Estimates for ideal, clean interfaces

Q: What does estimated r2SCAN+rVV10 give for the cubic ZnGa₂O₄ (110)/CaFe2O4-type SrY₂O₄ (001) interface?
A: The work of interfacial separation is 1.27 J m⁻².